Estimated by a model fitted to DFT

Al2O3 (C2/m), Co migration by the interstitial mechanism, θ-phase, charge +2 by ML-predicted r2SCAN meta-GGA → migration barrier 0.51 eV
InP (F-43m), Pt migration by the interstitial mechanism, zinc-blende, charge 0 by surrogate r2SCAN meta-GGA → migration barrier 0.73 eV
polar orthorhombic hafnium dioxide, interstitial Al (Al_i) diffusion, charge state -1 by ML-HSE06 hybrid DFT → migration barrier 1.56 eV
rock salt magnesia, Mg-vacancy-assisted migration of Mg-site Ge, charge state -2 by ML-predicted r2SCAN meta-GGA → migration barrier 2.25 eV